Estimated by a model fitted to DFT

When diffusion of hafnium-site barium via hafnium vacancies in Hf1 O2 (space group P2<sub>1</sub>/c) (monoclinic, q=-6) is calculated with estimated DFT (r2SCAN), the migration barrier is 3.22 eV.